The numbers that follow are not calculations or measurements: all are machine-learned estimates of what the specified method would give. Some random noise has been added.

When the Y–Sc complex (Y_Ge–Sc_i) in zincblende SiGe (an ordered alloy) is treated with ML-HSE06, the binding energy (positive if they attract) (between neutral defects) is 2.7 eV.
Property: Eb (neutral defects, positive means attraction); system: tantalum at an interstitial site neighboring tungsten at an interstitial site (Ta_i–W_i) in zinc-blende Si0.5Ge0.5 (F-43m, No. 216, an ordered alloy); ML-HSE06 value: 0.8 eV.
ML-HSE06 predicts the pairing energy (energy released on pairing) for neutral defects for a B dopant on a Ge site complexed with Zn in an interstitial position in zinc-blende Si0.5Ge0.5 (F-43m, chemically ordered alloy) to be 0.9 eV.
With the ML-HSE06 functional, the incremental binding energy (separate cluster and interstitial minus the combined complex, all neutral) for a cluster of two As substituted next to a vacancy in α-Ge after capturing a single Cr interstitial works out to 2.52 eV.
